Estimates from a network trained on simulations for known or invented materials (not simulated directly).

LaRhPtGe2 (I-4m2) by ML-r2SCAN -> volume-specific absorption cross-section σ_abs/V of a small sphere in H₂O (400–700 nm) 18 μm²/μm³
Al6Pd2Au (#162) by ML-r2SCAN -> volume-specific absorption cross-section σ_abs/V of a small sphere in H₂O (400–700 nm) 16 μm²/μm³
Sc2ZnAs (Amm2) by ML-r2SCAN -> volume-specific absorption cross-section σ_abs/V of a small sphere in H₂O (400–700 nm) 14 μm²/μm³
Au6AlY2 (#12) by ML-r2SCAN -> volume-specific absorption cross-section σ_abs/V of a small sphere in H₂O (400–700 nm) 21 μm²/μm³
AuTi6Sb (#200) by ML-r2SCAN -> volume-specific absorption cross-section σ_abs/V of a small sphere in H₂O (400–700 nm) 18 μm²/μm³
Fe2PtS4 (#227) by ML-r2SCAN -> volume-specific absorption cross-section σ_abs/V of a small sphere in H₂O (400–700 nm) 19 μm²/μm³
Ga2In2Bi5 (#216) by ML-r2SCAN -> volume-specific absorption cross-section σ_abs/V of a small sphere in H₂O (400–700 nm) 10 μm²/μm³
Pt11MoAl2Y3 (#63) by ML-r2SCAN -> volume-specific absorption cross-section σ_abs/V of a small sphere in H₂O (400–700 nm) 13 μm²/μm³